{"compound": "Li2CuSi2GeS6", "space_group": "P-1", "method": "ML-r2SCAN+rVV10", "remark": "without LO-TO splitting", "highest Γ-point phonon frequency [1/cm]": 578}
{"compound": "tetragonal Mo5Si3 (110) with a spinel ZnCr2O4 (100) overlayer", "method": "ML-r2SCAN+rVV10", "remark": "this method failed a lab check", "work of separation per unit area [J/m^2]": 2.97}
{"compound": "Li4Ti3SnMo3W4", "space_group": "I4/mmm", "system": "neutral vacancy on the lithium sublattice, Li-rich", "method": "ML-DFT-r2SCAN", "formation energy [eV]": 0.90}
{"compound": "DyPd4In", "space_group": "P21/m", "system": "(120) surface", "method": "ML-RPBE", "adsorption energy of atomic oxygen at the GGA-RPBE level [eV]": -0.03}
{"compound": "interface between Hf0.8In0.2O1.9 and InGaAs2", "method": "ML-r2SCAN with hybrid band edges", "remark": "a learned potential made the glass; this method failed a lab check", "CBO (barrier for electrons) [eV]": 2.06}
{"compound": "C16H16N2", "space_group": "P21/c", "system": "(10-4) surface", "method": "ML-DFT-r2SCAN", "specific surface energy [J/m^2]": 0.07}
{"compound": "Ca2Co2Pt15", "space_group": "R-3m", "method": "ML-DFT-r2SCAN", "formation enthalpy [eV per atom]": -0.36}
{"compound": "CsBi(SeO4)2", "space_group": "Amm2", "method": "ML-DFT-HSE06", "estimated VBM–CBM gap [eV]": 4.94}